In place of calculations or measurements, all entries below give a machine-learned model's estimate of what the named method would yield. Some random noise has been added.

In this work, the pairing energy (isolated neutral defects minus neutral pair, positive if bound) for the 1NN complex of Co at a site normally held by Ga with the P vacancy in zinc-blende GaP at the ML-predicted HSE06 level is 0.94 eV.
The ML-predicted r2SCAN functional places the interfacial work of separation (both surfaces relaxed, impurity retained by the one that binds it more strongly) for the Ni(111)/Hf-ended SrHfO3(010) (orthorhombic perovskite structure) junction incorporating C at a dose of 1.3e15 cm^-2 (remark: not checked against measurements) at 0.58 J/m².
Turning to the Rh(111)/α-cristobalite-type SiO2(111) boundary decorated with B at a coverage of 0.76 ML (remark: not checked against measurements), the ML-predicted r2SCAN relaxed interfacial work of separation amounts to 1.4 J/m².
The value we adopt for the ML-predicted HSE06 pair stabilization energy (energy saved by combining two neutral defects into a neutral complex) of the first-neighbour pair formed by substitutional Ag on the Si site and a single Au atom replacing Ge in SiGe is 0.6 eV.
ML-predicted HSE06 predicts the binding energy (cost of moving the two defects far apart, all species neutral) for the Fe_i defect next to the Y-on-Ge substitution in SiGe, ordered as zinc blende (the real alloy is random) to be 2.19 eV.
Result for the Bi_O substitutional defect and an interstitial S atom in adjacent positions in the Y2O3 lattice (remark: all defects neutral), ML-predicted HSE06 level, defect-pair binding energy: about 2.62 eV.
Based on ML-predicted r2SCAN+rVV10, the work of separation for an interface holding an amount of Cl equivalent to 0.16 ML between Cu(111) and Al2O3(11-20) (corundum structure) (remark: this method failed a lab check: a work of adhesion's change between two substrates) is estimated at 0.6 J/m2.
Here the work of separation for a film of Sn(100) on W-ended WC(0001) (tungsten carbide structure) with Cl at a coverage of 1/2 ML at the interface (remark: not checked against measurements) is given by ML-predicted r2SCAN as 0.45 J/m².
Here the segregation energy (best interface site versus semiconductor bulk, negative values favour pile-up) for a single C atom replacing Si at the interface between AuSn and Si(110) (remark: an idealized interface) is given by ML-predicted r2SCAN as -0.72 eV.
ML-predicted HSE06 | the nearest-neighbour configuration of a single Al interstitial and the Li_i defect in Si (Fd-3m) | neutral-pair binding energy (positive when the pair is more stable than its separate neutral parts) | about 0.59 eV
Estimated interfacial work of separation for Ca(001) on aluminium diboride-type ScB2(10-11) with F at 9.6 atoms per nm² between them (remark: this method has passed no lab check, and failed one on pairs that react) (ML-predicted r2SCAN+rVV10): 1.5 J/m².
Checked the ML-predicted HSE06 binding energy (neutral pair relative to its separate neutral parts, positive if bound) for one Au atom in place of a host Cd atom and a vacancy on the Te sublattice in adjacent positions in the CdTe lattice and got about 1.42 eV.
For Be at a site normally held by Si at the PdCu3 (relaxed from COD 5910109)/SiGe(110) interface (remark: an idealized interface), the ML-predicted r2SCAN interfacial dopant segregation energy is -1.1 eV.
Here the binding energy (drop in energy from two distant neutral defects to one neutral pair) for one Ga atom in place of a host Ge atom paired with one O atom in an interstitial position at nearest-neighbour distance in Ge is given by ML-predicted HSE06 as 0.0 eV.
